Predictions of a model fitted to DFT for possibly hypothetical materials (not simulated directly)

With ML-DFT (r2SCAN), we obtain for the (12-32) surface of gadolinium hafnium oxide Gd4Hf3O12 in R3, rhombohedral a surface energy of 1.27 J/m2.

Calculations on Zn2SnSiAs4(102) in I-4, tetragonal with ML-DFT (r2SCAN) yield a surface energy of 0.73 J/m2.

Calculations on TlSnGeP(11-26) in R3m, rhombohedral with ML-r2SCAN+rVV10 yield a surface energy of 0.65 J/m2.

With ML-DFT (r2SCAN), we obtain for the (101) surface of Sr3Ca6Si4Ag6Ge10 in I4/mmm a surface energy of 0.89 J/m2.

Calculations on Sn7SbO16(013) in Immm, orthorhombic with ML-DFT (r2SCAN) yield a surface energy of 1.12 J/m2.

Calculations on the (10-12) surface of Mg-Ag-Ga compound Mg2Ag7Ga3 in P-3m1, trigonal with ML-DFT (r2SCAN) yield a surface energy of 0.80 J/m2.

Calculations on the (11-22) surface of YFe2 in P63/mmc with ML-r2SCAN+rVV10 yield a surface energy of 1.69 J/m2.

With ML-DFT (r2SCAN), we obtain for the (110) surface of BaMg10Ga2 in Fmmm a surface energy of 0.74 J/m2.

Calculations on Rb3SbO3(110) in P2_13, cubic with ML-r2SCAN+rVV10 yield a surface energy of 0.40 J/m2.

Calculations on the (110) surface of NiV2O6 in Pbam with ML-DFT (r2SCAN) yield a surface energy of 0.50 J/m2.

Calculations on the (11-1) surface of Sr-Pd-Zn-Bi compound SrPd6ZnBi4 in P-1, triclinic with ML-DFT (r2SCAN) yield a surface energy of 0.69 J/m2.

With ML-DFT (r2SCAN), we obtain for the (0001) surface of LaAlIrO6 in P-31c a surface energy of 1.14 J/m2.

Calculations on the (001) surface of zirconium copper arsenide ZrCu2As2 in Pnma, orthorhombic with ML-DFT (r2SCAN) yield a surface energy of 0.79 J/m2.

With ML-DFT (r2SCAN), we obtain for the (001) surface of barium lanthanum oxide Ba3La2O6 in I4/mmm, tetragonal a surface energy of 0.53 J/m2.

Calculations on the (100) surface of yttrium copper sulfide Y3CuS in Pnma, orthorhombic with ML-DFT (r2SCAN) yield a surface energy of 1.12 J/m2.

With ML-DFT (r2SCAN), we obtain for the (103) surface of CaCdO2 in I-42d a surface energy of 1.04 J/m2.

With ML-DFT (PBEsol), we obtain for the (211) surface of hafnium germanide Hf5Ge4 in Pnma, orthorhombic a surface energy of 1.89 J/m2.

Calculations on filled β-Mn-type Mo3Ni2N(110) with ML-DFT (r2SCAN) yield a surface energy of 2.83 J/m2.

With ML-DFT (r2SCAN), we obtain for the (130) surface of Al-Zn-Ir compound Al2Zn3Ir5 in I4/m, tetragonal a surface energy of 2.30 J/m2.

Calculations on the (310) surface of Ag2CdGeTe3S in Cm with ML-DFT (r2SCAN) yield a surface energy of 0.31 J/m2.

With ML-DFT (r2SCAN), we obtain for the (321) surface of cesium bromide CsBr in Pm-3m, cubic a surface energy of 0.18 J/m2.

With ML-r2SCAN+rVV10, we obtain for the (011) surface of MgGeO3 in Cmcm a surface energy of 1.35 J/m2.

Calculations on the (10-13) surface of PuAl2Si2 in P-3m1 with ML-DFT (r2SCAN) yield a surface energy of 1.03 J/m2.

With ML-r2SCAN+rVV10, we obtain for P2Sn(10-11) in P-3m1, trigonal a surface energy of 0.37 J/m2.

Calculations on the (001) surface of aluminum molybdenum nitride AlMo4N5 in Cmcm, orthorhombic with ML-DFT (r2SCAN) yield a surface energy of 2.02 J/m2.

With ML-DFT (r2SCAN), we obtain for the (0001) surface of magnesium niobium vanadium carbide MgNbVC in P6_3/mmc, hexagonal a surface energy of 1.22 J/m2.

Calculations on CaZn(SO4)2(131) in C2/m, monoclinic with ML-DFT (r2SCAN) yield a surface energy of 0.40 J/m2.

Calculations on the (211) surface of Ca3VZn16Rh4 in Im-3m with ML-DFT (r2SCAN) yield a surface energy of 1.25 J/m2.

Calculations on the (130) surface of rubidium titanium oxide Rb2TiO3 in Cmcm, orthorhombic with ML-DFT (r2SCAN) yield a surface energy of 0.47 J/m2.

Calculations on the (211) surface of Ni-Hg-Sc compound Ni6HgSc in Pm-3, cubic with ML-DFT (PBEsol) yield a surface energy of 1.94 J/m2.

With ML-DFT (r2SCAN), we obtain for the (01-1) surface of magnesium copper silicide MgCu6Si6 in P1, triclinic a surface energy of 1.02 J/m2.

Calculations on the (001) surface of Y2Au in C2/m with ML-DFT (PBEsol) yield a surface energy of 1.08 J/m2.